Estimated by a model fitted to DFT

[estimated DFT-HSE06] m-HfO₂, hafnium monovacancy complexed with sodium in an interstitial position (remark: shallow levels aren't counted): (0/-1) acceptor level above the valence band = 1.54 eV
[estimated DFT-r2SCAN] zinc blende CdTe, diffusion of the Ca_{Cd}-V_{Cd} complex, -2 charge state: migration barrier = 1.28 eV
[ML-predicted DFT-HSE06] 4H-SiC, magnesium diffusing interstitially, +2 charge state: migration barrier = 2.38 eV
[ML-predicted DFT-HSE06] rutile SnO₂ (P4₂/mnm, tetragonal), silver substitutional on tin complexed with a scandium substitutional on tin (remark: shallow levels aren't counted): (+1/0) donor level below the conduction band = 2.39 eV
[surrogate DFT-HSE06] rhombohedral LaAlO₃, bromine diffusing interstitially, +3 charge state: migration barrier = 2.26 eV
[ML-predicted DFT-HSE06] α-BeO, rhenium substitutional on beryllium complexed with a silicon substitutional on beryllium (remark: shallow levels aren't counted): (+1/0) donor level above the valence band = 6.31 eV
[estimated DFT-HSE06] zinc blende GaSb, gallium on the antimony site complexed with a phosphorus substitutional on antimony: pair binding energy for (Ga_{Sb}–P_{Sb}) (q = -2) from Ga_{Sb} (q = -2) + P_{Sb} (q = 0) (positive means attraction) = 0.07 eV
[ML-DFT-HSE06] α-GaN, sulfur substitutional on nitrogen complexed with beryllium in an interstitial position (remark: shallow levels aren't counted): (+3/+1) transition level above the valence band = 2.82 eV
[surrogate DFT-HSE06] cubic Y₂O₃ (Ia3̄, cubic), phosphorus substitutional on yttrium complexed with a titanium substitutional on yttrium (remark: shallow levels aren't counted): (+3/+2) triple donor level above the valence band = 3.47 eV
[ML-estimated DFT-HSE06] sinoite (Si₂N₂O), nitrogen on the oxygen site complexed with nickel in an interstitial position (remark: shallow levels aren't counted): (-1/-3) transition level above the valence band = 6.59 eV
[surrogate DFT-r2SCAN] Ga2O3 (C2/m), Se migration by the vacancy mechanism, β-phase, on O's site, paired with a vacancy of O, charge +2: migration barrier = 2.35 eV
[ML-DFT-HSE06] low quartz (SiO₂), fluorine substitutional on oxygen complexed with a sodium substitutional on silicon (remark: shallow levels aren't counted): (0/-1) acceptor level above the valence band = 2.33 eV